ML estimates for known or invented materials (not simulated directly).

Calculations on orthorhombic CaZn$_5$Ge$_6$ (Immm) with ML-r²SCAN yield a bulk modulus B$_0$ of 68 GPa.
Calculations on monoclinic CrVF$_8$ (P2$_1$/c) with ML-r2SCAN+U yield a bulk modulus B$_0$ of 24.1 GPa.
With ML-r2SCAN+U, we obtain for Cu20O8(VO4)7(PO4) (Cc) a bulk modulus B$_0$ of 105 GPa.
Calculations on bonattite (CuSO$_4$·3H$_2$O) with ML-r2SCAN+U yield a bulk modulus B$_0$ of 43.8 GPa.
With ML-r²SCAN, we obtain for tetragonal TbIrIn$_5$ (P4/mmm) a bulk modulus B$_0$ of 84 GPa.
With ML-r²SCAN, we obtain for monoclinic TcPd$_5$ (C2/m) a bulk modulus B$_0$ of 201 GPa.
Calculations on monoclinic Y$_2$HfZrAs$_4$ (P2/m) with ML-r²SCAN yield a bulk modulus B$_0$ of 104 GPa.
Calculations on triclinic K$_2$GeO$_2$(OH)$_2$·4H$_2$O (P$\bar{1}$) with ML-r2SCAN+rVV10 yield a bulk modulus B$_0$ of 29.8 GPa.